Task: estimate the ML-HSE06 result for a Cl atom occupying an O lattice site in CaO<sub>2</sub> [C2/c] (remark: further charges may be stable).
Answer: (+/0) level relative to the valence band maximum 1.5 eV

Q: What does ML-HSE06 give for W on Sb's site in SbI3 [R-3] (remark: further charges may be stable)?
A: The (+/0) level relative to the valence band maximum is 0.9 eV.

Q: What does ML-HSE06 give for F on O's site in Pb2CdO3 [P-3m1] (remark: further charges may be stable)?
A: The (+/0) level relative to the valence band maximum is 2.1 eV.

Q: What does ML-r²SCAN+rVV10 with HSE06 band edges give for H at an interstitial site in HfS<sub>2</sub> [P-3m1] (remark: further charges may be stable)?
A: The (+/0) level relative to the valence band maximum is 1.8 eV.

Task: estimate the ML-DD-RSH-CAM result for antisite Nb on the Ge sublattice in Sr<sub>3</sub>Nb<sub>6</sub>Ge<sub>4</sub>O<sub>26</sub> [P-62m] (remark: further charges may be stable).
Answer: (+/0) level relative to the valence band maximum 5.1 eV

Task: estimate the ML-r²SCAN with HSE06 band edges result for a Mn atom occupying a vanadium lattice site in V<sub>2</sub>S<sub>3</sub>(SeS<sub>4</sub>)<sub>2</sub> [C2/c] (remark: further charges may be stable).
Answer: (+/0) level relative to the valence band maximum 0.3 eV

Task: estimate the ML-r²SCAN with HSE06 band edges result for an Er atom occupying a Li lattice site in Li<sub>8</sub>Ta<sub>2</sub>O<sub>9</sub> [P-1] (remark: further charges may be stable; 4f levels left out).
Answer: (+/0) level relative to the valence band maximum 5.0 eV

Q: What does ML-HSE06 give for a C atom occupying a Bi lattice site in eulytine-type Bi<sub>4</sub>Ge<sub>3</sub>O<sub>12</sub> (remark: further charges may be stable)?
A: The (+/0) level relative to the valence band maximum is 2.3 eV.

Q: What does ML-HSE06 give for a Mg atom occupying a Hg lattice site in Hf<sub>2</sub>Zr<sub>3</sub>Hg<sub>5</sub>O<sub>15</sub> [Immm] (remark: further charges may be stable)?
A: The (+/0) level relative to the valence band maximum is 0.4 eV.

Q: What does ML-HSE06 give for a Pr atom occupying a Zn lattice site in ZnBeGe<sub>2</sub>N<sub>4</sub> [I-4] (remark: further charges may be stable; 4f levels left out)?
A: The (+/0) level relative to the valence band maximum is 3.7 eV.

Q: What does ML-r²SCAN with HSE06 band edges give for a missing C atom in SiC [P6<sub>2</sub>22] (remark: further charges may be stable)?
A: The (+/0) level relative to the valence band maximum is 1.8 eV.

Q: What does ML-r²SCAN with HSE06 band edges give for interstitial S in SnS [P4<sub>2</sub>/m] (remark: further charges may be stable)?
A: The (+/0) level relative to the valence band maximum is 0.2 eV.

Task: estimate the ML-HSE06 result for a Si atom occupying a Ga lattice site in InGaN<sub>2</sub> [I-42d] (remark: further charges may be stable).
Answer: (+/0) level relative to the valence band maximum 1.5 eV

Q: What does ML-r²SCAN+rVV10 with HSE06 band edges give for Ac on Mg's site in MgCd3Te4 [I-42m] (remark: further charges may be stable)?
A: The (+/0) level relative to the valence band maximum is 2.0 eV.

Q: What does ML-HSE06 give for a Sc atom occupying a Mg lattice site in norsethite BaMg(CO<sub>3</sub>)<sub>2</sub> [R-3c] (remark: further charges may be stable)?
A: The (+/0) level relative to the valence band maximum is 5.2 eV.